# Values estimated by a neural network for known or invented materials (not simulated directly)

We ran ML-r2SCAN+U+rVV10 on lithium manganese iodide (LiMn₂I₆) (P-1) and found that its ΔE_f with SOC is -0.76 eV per atom.
We ran ML-r2SCAN+rVV10 on francium rubidium gallium oxide (Fr₂Rb₂GaO₂) (Immm) and found that its reflectance at 633 nm is 17.8 %.
We ran ML-r2SCAN+rVV10 on the La₂SiO₅(−101)–Re(0001) interface (remark: this method failed a lab check) and found that its work of adhesion (limited to the metal's work of cohesion) is 1.24 J/m^2.
When Mg7TiCd6CoPd3Rh (F-43m) is calculated with ML-r²SCAN, the min(E_non-FM) − E_FM is -17 meV per magnetic atom.